Machine-learning estimates for materials that may not exist (not first-principles results):

TlMo6Cu17 in P-3m1 was studied in ML-r2SCAN+U, where its formation energy per atom equals 0.12 eV/atom.

Within ML-r2SCAN+rVV10, a bilayer of NbTeS (remark: this method failed a lab check) is found to have a W_sep of 0.378 J m⁻².